Crystal & Space group & Theory & ε$_2$^inter(2 eV) \\
\hline
LaCu$_4$Al & Cmmm & ML-r²SCAN & 9.1 \\
CaZnAg$_3$Sn & I$\bar{4}$2m & ML-r²SCAN & 18.5 \\
La$_5$Al$_7$Ga$_3$Pd$_4$ & P4/mmm & ML-r²SCAN & 22.9 \\
Mg$_2$PdIn$_3$ & P6$_3$/mmc & ML-r²SCAN & 26.1 \\